* Ba2MgTcO6 (Fm-3m): ML-hybrid DFT (HSE06) reflectance in the transparent region below the gap 0.175
* Er2MgSe4 (Fd-3m), interstitial Se, in the growth that favours it most: ML-r2SCAN+rVV10 with HSE06 band edges (remark: further charges may be stable) E_f(q = 0, E_F = E_VBM) 1.37 eV
* GaGeMoO6 (P42nm), at 300 K: ML-r2SCAN+U frequency at 50% cumulative lattice thermal conductivity 96 cm-1
* NaLuRuH₆ (F-43m, no. 216), 300 K: ML-DFT (r2SCAN) tunnelling contribution as a percentage of thermal conductivity 1.7
* HfCoIn (Cmcm, no. 63): ML-DFT (r2SCAN) unscreened plasma energy of the conduction electrons 3.77 eV
* C₈H₁₈BBr₂NO₂ (P-1, no. 2): ML-r2SCAN+rVV10 shifted to the HSE06 gap estimated offset of the absorption onset above the band gap 0.080 eV
* Ca₂Cd₂Te₃ (C2/m, no. 12): ML-r2SCAN+rVV10 shifted to the HSE06 gap lowest photon energy with direct absorption coefficient α_dir ≥ 1 μm⁻¹ 1.80 eV
* GeV₂S₄ (F-43m, no. 216): ML-DFT (PBEsol) electronic DOS g(E_F) 0.472 per eV per atom
* PtS₂(S₂) (C2/m, no. 12): ML-r2SCAN+rVV10 elastic modulus c12 14 GPa
* CaSc₂S₄ (Fd-3m, no. 227): ML-r2SCAN shifted to the HSE06 gap ideal solar conversion efficiency of a 0.5 micron thick PV cell without phonon-assisted absorption 2.1 %
* Sr₂In₂Ge₈B₈Au₅ (P4/mmm, no. 123): ML-DFT (r2SCAN) transverse contraction ratio 0.303
* Sc₆Mn₂Al₂Te₇S₇ (P-1, no. 2): ML-DFT (r2SCAN) phonon band center 178 cm-1
* VN (100) [Fm-3m] with a LuS (100) [Fm-3m] overlayer: ML-r2SCAN+rVV10 ΔΦ (LuS relative to VN) -1.37 eV
* Ra4Tc2CO10 (P42/mnm): ML-DD-r2SCANH with spin-orbit coupling offset of the lowest direct gap above the band gap computed with DD-r²SCANH 0.027 eV
* La2Pd6Ge (Immm): ML-DFT (r2SCAN) max. plasma freq. 3.31 eV
* CoCuBi (P4/nmm, no. 129): ML-DFT (r2SCAN) resistivity–mean free path product along the worst axis 22.8 ×10⁻¹⁶ Ω m²
* DyNbAl2 (Amm2): ML-DFT (r2SCAN) wavelength of the dip in R(λ) 515 nm
* Li₃Dy₂FeW₆O₂₄ (P1, no. 1): ML-r2SCAN shifted to the HSE06 gap ideal solar conversion efficiency of a 0.5 micron thick PV cell without phonon-assisted absorption 0.1 %
* WMoO₆ (R3m, no. 160): ML-DFT (r2SCAN) hydrostatic pressure coefficient of the energy gap -26 meV/GPa
* Tl₃AcY₂Se₆ (C2/m, no. 12): ML-r2SCAN+rVV10 shifted to the HSE06 gap estimated offset of the absorption onset above the band gap 0.960 eV
* FrLiCl₂ (Cmcm, no. 63): ML-r2SCAN+rVV10 estimated lowest direct bandgap 5.59 eV
* Al₃Zn (Pm-3m, no. 221): ML-DFT (r2SCAN) atomisation energy per atom 2.94 eV/atom
* Y3NiBa3 (Imm2): ML-DFT (r2SCAN) −ε′/ε″ (633 nm) 0.17
* La₈FeCu₇Ni₈Ir₁₆ (P3m1, no. 156): ML-DFT (r2SCAN) ⟨ε_2^inter⟩ (800–2500 nm) 52.2
* Y₂ThBe₂NiRu₆ (Pc, no. 7): ML-DFT (r2SCAN) interband part of Im ε(ω) at a photon energy of 0.75 eV 73
* Cs₂KBr₉ (Pmma, no. 51): ML-r2SCAN+U+rVV10 theoretical density 3.91 g/cm3
* IrLa₃Zn (P2₁/m, no. 11): ML-DFT (r2SCAN) real part of the relative permittivity at 633 nm -6.5
* Ag2CrOF5 (Cmcm): ML-r2SCAN+U energy of the next same-spin conduction band above the lowest conduction band 0.02 eV
* BaOs₂O₆ (P6₃/mcm, no. 193): ML-DFT (r2SCAN) specific heat capacity at constant volume c_V (T = 298 K) 0.277 kJ/(kg K)
* TiSi5 (Cmmm): ML-DFT (r2SCAN) spectral reflectance R(λ) at 633 nm 56.7 %
* Ni₃S₂ (01-12) [R32]/MgCl₂ (0001) [P-3m1] contact: ML-r2SCAN+rVV10 with HSE06 band edges (remark: this method failed a lab check) hole Schottky barrier 4.51 eV
* Gd10Sn4O3 (I4/mmm): ML-DFT (r2SCAN) Pugh ratio (K/G) 1.83